{"compound": "junction between ZnO and Al0.1875Ga0.8125N (substrate: GaN(0001))", "method": "ML-HSE06 + spin-orbit coupling", "remark": "this method failed a lab check", "hole barrier from ZnO into Al0.1875Ga0.8125N [eV]": 0.2}
{"compound": "junction between InP0.875Sb0.125 and In0.8125Al0.1875As (substrate: InAs(001))", "method": "ML-HSE06 + spin-orbit coupling", "remark": "this method failed a lab check", "hole barrier from InP0.875Sb0.125 into In0.8125Al0.1875As [eV]": 0.0}
{"compound": "junction between In0.0625Al0.625Ga0.3125As0.9375P0.0625 and InP (substrate: InP(001))", "method": "ML-HSE06 + spin-orbit coupling", "remark": "this method failed a lab check", "hole barrier from In0.0625Al0.625Ga0.3125As0.9375P0.0625 into InP [eV]": 0.3}
{"compound": "junction between Cd0.375Mg0.625Te and Hg0.625Zn0.375Te (substrate: Hg0.5Cd0.5Te(001))", "method": "ML-HSE06 + spin-orbit coupling", "remark": "this method failed a lab check", "hole barrier from Cd0.375Mg0.625Te into Hg0.625Zn0.375Te [eV]": -0.8}
{"compound": "junction between GaAs and In0.4375Ga0.5625As (substrate: Al0.375Ga0.625As(001))", "method": "ML-HSE06 + spin-orbit coupling", "remark": "this method failed a lab check", "hole barrier from GaAs into In0.4375Ga0.5625As [eV]": -0.2}
{"compound": "junction between ZnO and Al0.75Ga0.25N (substrate: Al0.625Ga0.375N(0001))", "method": "ML-HSE06 + spin-orbit coupling", "remark": "this method failed a lab check", "hole barrier from ZnO into Al0.75Ga0.25N [eV]": 0.7}
{"compound": "Si0.5Ge0.5/Si0.78125Ge0.21875 on Ge(001)", "method": "ML-HSE06 + spin-orbit coupling", "remark": "this method failed a lab check", "hole barrier from Si0.5Ge0.5 into Si0.78125Ge0.21875 [eV]": 0.1}
{"compound": "Hg0.5625Zn0.1875Cd0.25S0.75Se0.25/Hg0.25Cd0.75S on InP(001)", "method": "ML-HSE06 + spin-orbit coupling", "remark": "this method failed a lab check", "hole barrier from Hg0.5625Zn0.1875Cd0.25S0.75Se0.25 into Hg0.25Cd0.75S [eV]": 0.3}
{"compound": "junction between InAs0.9375P0.0625 and Si0.25Ge0.65625Sn0.09375 (substrate: GaSb(001))", "method": "ML-HSE06 + spin-orbit coupling", "remark": "this method failed a lab check", "hole barrier from InAs0.9375P0.0625 into Si0.25Ge0.65625Sn0.09375 [eV]": -0.6}
{"compound": "junction between InP and In0.5Al0.5As0.375P0.625 (substrate: GaSb(001))", "method": "ML-HSE06 + spin-orbit coupling", "remark": "this method failed a lab check", "hole barrier from InP into In0.5Al0.5As0.375P0.625 [eV]": 0.0}
{"compound": "junction between MgS0.875Te0.125 and In0.5625Al0.4375P (substrate: GaAs(001))", "method": "ML-HSE06 + spin-orbit coupling", "remark": "this method failed a lab check", "hole barrier from MgS0.875Te0.125 into In0.5625Al0.4375P [eV]": -0.9}
{"compound": "junction between Zn0.3125Cd0.6875Se and Hg0.25Cd0.5625Mg0.1875Se (substrate: InP(001))", "method": "ML-HSE06 + spin-orbit coupling", "remark": "this method failed a lab check", "hole barrier from Zn0.3125Cd0.6875Se into Hg0.25Cd0.5625Mg0.1875Se [eV]": -0.1}
{"compound": "junction between Hg0.3125Zn0.6875S0.625Se0.375 and ZnTe (substrate: CdSe(110))", "method": "ML-HSE06 + spin-orbit coupling", "remark": "this method failed a lab check", "hole barrier from Hg0.3125Zn0.6875S0.625Se0.375 into ZnTe [eV]": -0.5}
{"compound": "junction between In0.0625Ga0.9375Sb and In0.3125Ga0.6875As0.25Sb0.75 (substrate: InAs0.75P0.25(110))", "method": "ML-HSE06 + spin-orbit coupling", "remark": "this method failed a lab check", "hole barrier from In0.0625Ga0.9375Sb into In0.3125Ga0.6875As0.25Sb0.75 [eV]": 0.1}
{"compound": "junction between Si0.28125Ge0.71875 and Si0.53125Ge0.46875 (substrate: Si(110))", "method": "ML-HSE06 + spin-orbit coupling", "remark": "this method failed a lab check", "hole barrier from Si0.28125Ge0.71875 into Si0.53125Ge0.46875 [eV]": 0.3}
{"compound": "junction between Zn0.3125Cd0.6875Se and In0.8125Al0.1875As (substrate: InAs(001))", "method": "ML-HSE06 + spin-orbit coupling", "remark": "this method failed a lab check", "hole barrier from Zn0.3125Cd0.6875Se into In0.8125Al0.1875As [eV]": -0.7}
{"compound": "junction between Hg0.5625Zn0.375Mg0.0625S0.625Se0.125Te0.25 and Zn0.375Cd0.1875Mg0.4375Se (substrate: InP(001))", "method": "ML-HSE06 + spin-orbit coupling", "remark": "this method failed a lab check", "hole barrier from Hg0.5625Zn0.375Mg0.0625S0.625Se0.125Te0.25 into Zn0.375Cd0.1875Mg0.4375Se [eV]": 0.7}
{"compound": "junction between In0.625Al0.375As and In0.375Al0.625As (substrate: InP(001))", "method": "ML-HSE06 + spin-orbit coupling", "remark": "this method failed a lab check", "hole barrier from In0.625Al0.375As into In0.375Al0.625As [eV]": 0.1}
{"compound": "junction between In0.8125Ga0.1875P and In0.5Al0.5As (substrate: GaSb(001))", "method": "ML-HSE06 + spin-orbit coupling", "remark": "this method failed a lab check", "hole barrier from In0.8125Ga0.1875P into In0.5Al0.5As [eV]": -0.1}
{"compound": "junction between ZnSe and GaAs0.625P0.375 (substrate: GaAs(001))", "method": "ML-HSE06 + spin-orbit coupling", "remark": "this method failed a lab check", "hole barrier from ZnSe into GaAs0.625P0.375 [eV]": -0.8}
{"compound": "GaAs/Al0.5625Ga0.4375As0.5625P0.4375 on AlAs(001)", "method": "ML-HSE06 + spin-orbit coupling", "remark": "this method failed a lab check", "hole barrier from GaAs into Al0.5625Ga0.4375As0.5625P0.4375 [eV]": 0.5}
{"compound": "junction between MgS0.1875Se0.8125 and In0.375Al0.625As0.5625P0.4375 (substrate: AlAs0.5P0.5(001))", "method": "ML-HSE06 + spin-orbit coupling", "remark": "this method failed a lab check", "hole barrier from MgS0.1875Se0.8125 into In0.375Al0.625As0.5625P0.4375 [eV]": -1.5}
{"compound": "junction between In0.1875Al0.8125Sb and GaAs0.375Sb0.625 (substrate: GaSb(001))", "method": "ML-HSE06 + spin-orbit coupling", "remark": "this method failed a lab check", "hole barrier from In0.1875Al0.8125Sb into GaAs0.375Sb0.625 [eV]": -0.2}
{"compound": "junction between AlAs0.9375P0.0625 and Cd0.0625Mg0.9375S0.4375Se0.5625 (substrate: InP(001))", "method": "ML-HSE06 + spin-orbit coupling", "remark": "this method failed a lab check", "hole barrier from AlAs0.9375P0.0625 into Cd0.0625Mg0.9375S0.4375Se0.5625 [eV]": 1.6}
{"compound": "junction between Si0.90625Ge0.09375 and InAs0.375P0.375Sb0.25 (substrate: GaSb(001))", "method": "ML-HSE06 + spin-orbit coupling", "remark": "this method failed a lab check", "hole barrier from Si0.90625Ge0.09375 into InAs0.375P0.375Sb0.25 [eV]": 0.2}
{"compound": "junction between Al0.625Ga0.375As and ZnSe (substrate: Si0.5Ge0.5(110))", "method": "ML-HSE06 + spin-orbit coupling", "remark": "this method failed a lab check", "hole barrier from Al0.625Ga0.375As into ZnSe [eV]": 0.7}
{"compound": "junction between Zn0.5625Cd0.4375S and ZnS0.625Te0.375 (substrate: GaAs(001))", "method": "ML-HSE06 + spin-orbit coupling", "remark": "this method failed a lab check", "hole barrier from Zn0.5625Cd0.4375S into ZnS0.625Te0.375 [eV]": -1.1}
{"compound": "junction between AlAs0.125P0.375Sb0.5 and Al0.75Ga0.25As0.6875Sb0.3125 (substrate: InP(001))", "method": "ML-HSE06 + spin-orbit coupling", "remark": "this method failed a lab check", "hole barrier from AlAs0.125P0.375Sb0.5 into Al0.75Ga0.25As0.6875Sb0.3125 [eV]": -0.1}
{"compound": "junction between MgS and InAs (substrate: InP(001))", "method": "ML-HSE06 + spin-orbit coupling", "remark": "this method failed a lab check", "hole barrier from MgS into InAs [eV]": -2.3}
{"compound": "In0.1875Al0.8125As/InP on GaAs(001)", "method": "ML-HSE06 + spin-orbit coupling", "remark": "this method failed a lab check", "hole barrier from In0.1875Al0.8125As into InP [eV]": -0.1}
{"compound": "junction between In0.625Al0.375As and In0.9375Al0.0625P (substrate: Al0.125Ga0.875Sb(110))", "method": "ML-HSE06 + spin-orbit coupling", "remark": "this method failed a lab check", "hole barrier from In0.625Al0.375As into In0.9375Al0.0625P [eV]": 0.2}
{"compound": "junction between InAs and AlAs0.75Sb0.25 (substrate: InP(001))", "method": "ML-HSE06 + spin-orbit coupling", "remark": "this method failed a lab check", "hole barrier from InAs into AlAs0.75Sb0.25 [eV]": 0.3}